a Ru(0001)/anti-rutile-type Ti₂N(111) stack was studied in ML-r2SCAN+rVV10 (remark: this method failed a lab check), where its interface separation energy equals 4.12 J/m^2.